ML-r2SCAN+rVV10 predicts that amorphous Hf31Se36S33 (remark: a learned potential made the glass) has a ρ of 7.12 g/cm3.
ML-r²SCAN gives a-Co-Zr-B (28 at.% Zr and 22 at.% B, balance Co) (remark: a learned potential made the glass) a ρ of 7.52 g/cm3.
ML-r²SCAN predicts that a-Zr-P-Fe (18 at.% P and 16 at.% Fe, balance Zr) (remark: a learned potential made the glass) has a ρ of 6.44 g/cm3.
ML-r2SCAN+rVV10 gives melt-quenched amorphous tin zinc calcium oxide (Sn0.79Zn0.12Ca0.09O1.79) (remark: a learned potential made the glass) a ρ of 6.22 g/cm3.
ML-r2SCAN+rVV10 predicts that melt-quenched amorphous hafnium boron oxide (B/(Hf+B) = 0.48) (remark: a learned potential made the glass) has a ρ of 6.40 g/cm3.
ML-r2SCAN+rVV10 predicts that amorphous Ge18Sb6Te76 (remark: a learned potential made the glass) has a ρ of 5.54 g/cm3.
ML-r2SCAN+rVV10 predicts that amorphous Ag74Mg18In8 oxide (remark: a learned potential made the glass) has a ρ of 6.85 g/cm3.
ML-r2SCAN+rVV10 predicts that melt-quenched amorphous ZTO (Zn:Sn = 91:9) (remark: a learned potential made the glass) has a ρ of 5.71 g/cm3.
ML-r2SCAN+rVV10 gives melt-quenched amorphous Se-As-Ge-Ga (26 at.% As, 23 at.% Ge and 16 at.% Ga, balance Se) (remark: a learned potential made the glass) a ρ of 4.86 g/cm3.
ML-r2SCAN+rVV10 predicts that melt-quenched amorphous YMgON (43.7 at.% Y, 2.3 at.% Mg, 26.5 at.% O and 27.6 at.% N) (remark: a learned potential made the glass) has a ρ of 4.94 g/cm3.
ML-r²SCAN gives a-Al-B-Ta-Si (7 at.% B, 6 at.% Ta and 5 at.% Si, balance Al) (remark: a learned potential made the glass) a ρ of 4.09 g/cm3.
ML-r2SCAN+rVV10 predicts that melt-quenched amorphous tin indium lanthanum oxide (Sn0.83In0.1La0.07O1.915) (remark: a learned potential made the glass) has a ρ of 6.58 g/cm3.
ML-r2SCAN+rVV10 gives melt-quenched amorphous AlSiScON (22.5 at.% Al, 14.6 at.% Si, 4.6 at.% Sc, 35 at.% O and 23.3 at.% N) (remark: a learned potential made the glass) a ρ of 3.08 g/cm3.
ML-r2SCAN+rVV10 predicts that melt-quenched amorphous indium gallium yttrium oxide (In0.66Ga0.23Y0.11O1.5) (remark: a learned potential made the glass) has a ρ of 6.36 g/cm3.
ML-r2SCAN+rVV10 gives melt-quenched amorphous Se-Li-Ge (30 at.% Li and 7 at.% Ge, balance Se) (remark: a learned potential made the glass) a ρ of 4.13 g/cm3.
ML-r2SCAN+rVV10 gives melt-quenched amorphous TiCaON (27.7 at.% Ti, 15.6 at.% Ca, 28.4 at.% O and 28.4 at.% N) (remark: a learned potential made the glass) a ρ of 3.65 g/cm3.
ML-r²SCAN gives a-Ni-Ti-B (17 at.% Ti and 7 at.% B, balance Ni) (remark: a learned potential made the glass) a ρ of 8.01 g/cm3.
ML-r2SCAN+rVV10 gives melt-quenched amorphous lead lanthanum oxide (Pb0.89La0.11O1.055) (remark: a learned potential made the glass) a ρ of 7.82 g/cm3.
ML-r2SCAN+rVV10 predicts that melt-quenched amorphous aluminum titanium oxide (Al0.81Ti0.19O1.595) (remark: a learned potential made the glass) has a ρ of 3.35 g/cm3.
ML-r2SCAN+rVV10 gives melt-quenched amorphous tin indium silicon oxide (In/(Sn+In+Si) = 0.36, Si/(Sn+In+Si) = 0.18) (remark: a learned potential made the glass) a ρ of 5.96 g/cm3.
ML-r2SCAN+rVV10 predicts that melt-quenched amorphous aluminum hafnium scandium silicon oxide (Hf/(Al+Hf+Sc+Si) = 0.24, Sc/(Al+Hf+Sc+Si) = 0.22, Si/(Al+Hf+Sc+Si) = 0.21) (remark: a learned potential made the glass) has a ρ of 4.83 g/cm3.
ML-r2SCAN+rVV10 gives melt-quenched amorphous zinc tin silicon hafnium oxide (Sn/(Zn+Sn+Si+Hf) = 0.21, Si/(Zn+Sn+Si+Hf) = 0.14, Hf/(Zn+Sn+Si+Hf) = 0.08) (remark: a learned potential made the glass) a ρ of 5.80 g/cm3.
ML-r²SCAN gives a-Cu-W-Si-Ni (13 at.% W, 6 at.% Si and 4 at.% Ni, balance Cu) (remark: a learned potential made the glass) a ρ of 10.34 g/cm3.
ML-r2SCAN+rVV10 predicts that melt-quenched amorphous aluminum silicon titanium oxide (Si/(Al+Si+Ti) = 0.32, Ti/(Al+Si+Ti) = 0.31) (remark: a learned potential made the glass) has a ρ of 2.99 g/cm3.